Estimates, from a fitted model

For each compound: ML-estimated band gap [electron volts]; ML-estimated heat conductivity [W/(m K)]
KIn0.92Yb0.08Te2O6: 4.0 1.39
CsK₂PdF₆: 2.4 1.06
Ga0.8Sb1.2Te0.15: 0.61 2.84
Ni3V1.75Nb0.25O8: 2.3 4.53
Ce4.5La0.5C2Cl9: 2.3 1.10
BaCdSiS₄: 3.7 1.03
CuInS₀.₁₁Se₁.₈₉: 1.0 3.29
BaLa₁.₉Y₀.₁ZnO₅: 4.7 1.70